Machine-learning estimates, not calculations

3C-carborundum, diffusion of the In_Si-V_Si complex, singly negative
functional: estimated r²SCAN
migration barrier: 4.85 eV